Machine-learning estimates, not calculations

surrogate HSE06 run on wurtzite GaN, Hf-on-Ga substitution as a nearest neighbour of Ga at an interstitial site (remark: shallow levels aren't counted) finished: +4/+2 ionization level above the VBM = 1.52 eV
ML-estimated HSE06 run on m-HfO2, Ba in place of one Hf atom paired with Sr in place of one Hf atom (remark: shallow levels aren't counted) finished: transition level above valence band (-2/-4) = 2.27 eV
estimated HSE06 run on θ-Al2O3, complex of an extra, interstitial Ni atom and a Ni_i interstitial (remark: shallow levels aren't counted) finished: ε(+1/0) above the valence band maximum = 3.72 eV
ML-predicted HSE06 run on rutile GeO2 [P42/mnm], Ca atom occupying a Ge site next to substitutional Te on the O sublattice (remark: shallow levels aren't counted) finished: (-1/-2) level measured from the valence band maximum = 2.42 eV
estimated HSE06 run on zinc-blende GaP [F-43m], Cd_Ga-Cl_P complex (remark: shallow levels aren't counted) finished: transition level above valence band (+1/0) = 1.77 eV
ML-HSE06 run on α-quartz SiO2, substitutional Ba on the Si site adjacent to an extra C atom between lattice sites (remark: shallow levels aren't counted) finished: 0/-1 level, VBM-referenced = 3.5 eV
ML-estimated HSE06 run on 3C-SiC [F-43m], Cl on the C sublattice next to a single N atom replacing C (remark: shallow levels aren't counted) finished: +2/+1 charge-state transition energy above the VBM = 1.95 eV
ML-estimated HSE06 run on hexagonal La2O3 [P-3m1], As substituting for O next to substitutional Hf on the La site (remark: shallow levels aren't counted) finished: transition level above valence band (0/-2) = 4.94 eV
ML-predicted HSE06 run on monoclinic ZrO2 [P21/c], one Ti atom in place of a host Zr atom with In at a site normally held by Zr as its nearest neighbour (remark: shallow levels aren't counted) finished: transition level for +1/0 relative to the VBM = 0.49 eV
ML-predicted HSE06 run on diamond cubic Si [Fd-3m], C on the Si sublattice paired with the Si interstitial at nearest-neighbour distance (remark: shallow levels aren't counted) finished: ε(0/-1) above the valence band maximum = 1.02 eV
estimated HSE06 run on cubic Y₂O₃ [Ia-3], phosphorus-for-oxygen substitution complexed with a vanadium interstitial (remark: shallow levels aren't counted) finished: (4+/2+) level relative to the valence band maximum = 1.75 eV
ML-HSE06 run on monoclinic Ga2O3, Si on O's site next to interstitial Fe (remark: shallow levels aren't counted) finished: +1/0 level, VBM-referenced = 2.88 eV